Estimates from a network trained on simulations for real and hypothetical materials (not first-principles results):

Calculations on a Ba substitutional on Sr (Ba_Sr) in cubic strontium sulfide (SrS) (space group Fm3̄m) (in the growth regime where the defect forms most readily) with ML-r2SCAN+rVV10 with HSE06 band edges (remark: further charges may be stable) yield a formation energy (EF = Eg/2) of 0.34 eV.
Calculations on a Sc self-interstitial (Scᵢ) in hexagonal ScHSe (space group P6̄m2) (in the growth regime where the defect forms most readily) with ML-r2SCAN+rVV10 with HSE06 band edges (remark: further charges may be stable) yield a formation energy (EF = Eg/2) of 4.50 eV.
With ML-r2SCAN with HSE06 band edges, we obtain for interstitial Li (Liᵢ) in tetragonal SnBeAs₂ (space group I4̄2d) (in the growth regime where the defect forms most readily) (remark: further charges may be stable) a formation energy (EF = Eg/2) of 0.86 eV.
Calculations on interstitial P (Pᵢ) in tetragonal BeCN₂ (space group I4̄m2) with an ML model of the study of a defect (r2SCAN, against HSE06's band edges) (remark: further charges may be stable) yield a defect formation energy (DFE) with EF at the center of the band gap, under defect-favoring growth conditions of 7.19 eV.
With ML-r2SCAN with HSE06 band edges, we obtain for an O substitutional on Te (O_Te) in hexagonal beryllium telluride (BeTe) (space group P6₃mc) (in the growth regime where the defect forms most readily) (remark: further charges may be stable) a formation energy (EF = Eg/2) of 3.00 eV.
Calculations on a Ga substitutional on Cd (Ga_Cd) in tetragonal CdAg₂GeSe₄ (space group I4̄2m) (in the growth regime where the defect forms most readily) with ML-r2SCAN+rVV10 with HSE06 band edges (remark: further charges may be stable) yield a formation energy (EF = Eg/2) of 0.37 eV.
With ML-r2SCAN+rVV10 with HSE06 band edges, we obtain for antisite S on the Al sublattice (S_Al) in orthorhombic Al₅AgS₈ (space group Pmma) (in the growth regime where the defect forms most readily) (remark: further charges may be stable) a formation energy (EF = Eg/2) of 1.66 eV.
With ML-r2SCAN with HSE06 band edges, we obtain for an Er self-interstitial (Erᵢ) in monoclinic Mo₄ErK₅O₁₆ (space group C2/c) (in the growth regime where the defect forms most readily) (remark: further charges may be stable) a formation energy (EF = Eg/2) of 1.04 eV.